Estimates, from a fitted model

Columns: ML-estimated band gap [eV]; ML-estimated thermal conductivity [W m⁻¹ K⁻¹]
Cd₂Sb₃Cu₃S₈ = 1.49 0.9
copper oxide (Cu₄O₇) = 0.94 16
magnesium niobium nitride (Mg₅NbN₅) = 2.87 4.2
NaInSe0.3S1.7 = 2.84 1.3
rubidium zirconium silver oxide (Rb₃Zr₂AgO₆) = 3.72 1.3
NaZn2BCl2O3 = 6.17 2.6
Ge₀.₂Si₀.₈O₂ = 7.33 4.1
Cu₂.₀₅Mn₀.₉₈Sn₀.₉₄₀₅Sr₀.₀₄₉₅Te₄ = 0.91 2.0